ML estimates (not calculations)

Calculations on the TiSe2–single-layer h-BN interface with ML-r2SCAN+rVV10 yield an unrelaxed separation energy per unit area of 0.26 J m⁻².
Calculations on monolayer GaS on V(110) with ML-r2SCAN+rVV10 yield an unrelaxed separation energy per unit area of 4.53 J m⁻².
With ML-r2SCAN+rVV10, we obtain for the W(100)–single-layer α-In2Se3 (octahedral In down) interface an unrelaxed separation energy per unit area of 5.52 J m⁻².
With ML-r2SCAN+rVV10, we obtain for monolayer MoSe2 on Ni(100) an unrelaxed separation energy per unit area of 1.44 J m⁻².
Calculations on the NiSi2(111)–single-layer MoTe2 interface with ML-r2SCAN+rVV10 yield an unrelaxed separation energy per unit area of 0.44 J m⁻².
Calculations on monolayer SnSe2 on HfTe2 with ML-r2SCAN+rVV10 yield an unrelaxed separation energy per unit area of 0.22 J m⁻².
Calculations on the Zr(0001)–single-layer HfS2 interface with ML-r2SCAN+rVV10 yield an unrelaxed separation energy per unit area of 2.89 J m⁻².
Calculations on the Ir(111)–single-layer BiOI interface with ML-r2SCAN+rVV10 yield an unrelaxed separation energy per unit area of 0.59 J m⁻².
Calculations on monolayer WSSe (Se side down) on Pd(100) with ML-r2SCAN+rVV10 yield an unrelaxed separation energy per unit area of 1.32 J m⁻².
Calculations on the Y(10-10)–single-layer MoSSe (S side down) interface with ML-r2SCAN+rVV10 yield an unrelaxed separation energy per unit area of 3.02 J m⁻².
With ML-r2SCAN+rVV10, we obtain for monolayer HfSe2 on VTe2 an unrelaxed separation energy per unit area of 0.27 J m⁻².
With ML-r2SCAN+rVV10, we obtain for monolayer ZrSe2 on Ir(100) an unrelaxed separation energy per unit area of 1.80 J m⁻².
Calculations on monolayer α-In2Se3 (tetrahedral In down) on PtTe with ML-r2SCAN+rVV10 yield an unrelaxed separation energy per unit area of 0.30 J m⁻².
Calculations on the HfTe2–single-layer MoSSe (Se side down) interface with ML-r2SCAN+rVV10 yield an unrelaxed separation energy per unit area of 0.26 J m⁻².
With ML-r2SCAN+rVV10, we obtain for the Mo(100)–single-layer MoSe2 interface an unrelaxed separation energy per unit area of 2.01 J m⁻².
Calculations on monolayer PtS2 on Ru(10-10) with ML-r2SCAN+rVV10 yield an unrelaxed separation energy per unit area of 3.37 J m⁻².
With ML-r2SCAN+rVV10, we obtain for the Cu3Au(111)–single-layer InSe interface an unrelaxed separation energy per unit area of 0.65 J m⁻².
With ML-r2SCAN+rVV10, we obtain for monolayer PdSe2 on Al(110) an unrelaxed separation energy per unit area of 1.99 J m⁻².
With ML-r2SCAN+rVV10, we obtain for the Cu(111)–single-layer ZrS2 interface an unrelaxed separation energy per unit area of 1.16 J m⁻².
Calculations on the HfSiS–single-layer WSSe (Se side down) interface with ML-r2SCAN+rVV10 yield an unrelaxed separation energy per unit area of 0.30 J m⁻².
With ML-r2SCAN+rVV10, we obtain for the Pt(110)–single-layer WSe2 interface an unrelaxed separation energy per unit area of 1.38 J m⁻².
With ML-r2SCAN+rVV10, we obtain for the Cu3Au(111)–single-layer GeSe interface an unrelaxed separation energy per unit area of 1.06 J m⁻².
Calculations on the Zr(10-10)–single-layer WSSe (Se side down) interface with ML-r2SCAN+rVV10 yield an unrelaxed separation energy per unit area of 1.44 J m⁻².
Calculations on monolayer ZrNCl on Ti2CCl2 with ML-r2SCAN+rVV10 yield an unrelaxed separation energy per unit area of 0.23 J m⁻².
With ML-r2SCAN+rVV10, we obtain for the Co(10-10)–single-layer SnS2 interface an unrelaxed separation energy per unit area of 5.77 J m⁻².
Calculations on the Pd(100)–single-layer MoTe2 interface with ML-r2SCAN+rVV10 yield an unrelaxed separation energy per unit area of 1.71 J m⁻².
With ML-r2SCAN+rVV10, we obtain for the Ta2Se–single-layer MoSSe (Se side down) interface an unrelaxed separation energy per unit area of 0.34 J m⁻².
Calculations on the Ru(10-11)–single-layer BiOCl interface with ML-r2SCAN+rVV10 yield an unrelaxed separation energy per unit area of 0.64 J m⁻².
Calculations on the Re(10-10)–single-layer Bi2Te3 interface with ML-r2SCAN+rVV10 yield an unrelaxed separation energy per unit area of 3.25 J m⁻².
Calculations on monolayer SnS2 on TaSe2 with ML-r2SCAN+rVV10 yield an unrelaxed separation energy per unit area of 0.24 J m⁻².
Calculations on the TiTe2–single-layer WSSe (S side down) interface with ML-r2SCAN+rVV10 yield an unrelaxed separation energy per unit area of 0.27 J m⁻².
Calculations on the graphite–single-layer SnO interface with ML-r2SCAN+rVV10 yield an unrelaxed separation energy per unit area of 0.22 J m⁻².